Surrogate-model predictions for possibly hypothetical materials (not simulated directly)

Q: What does ML-r2SCAN give for Ba2Rh2In in C2/c?
A: The interband ε2 (1 eV) is 23.7.

Q: What does ML-r2SCAN give for CoZn2Ga in P6_3/mmc?
A: The interband ε2 (1.5 eV) is 21.1.